Machine-learning estimates, not calculations

compound; symmetry; system; functional; remark; (0/+) level relative to the valence band maximum [eV]
hexagonal lanthana; #164; (Sc(La)–F(O)) defect complex; surrogate DFT-HSE06; shallow levels aren't counted; 4.91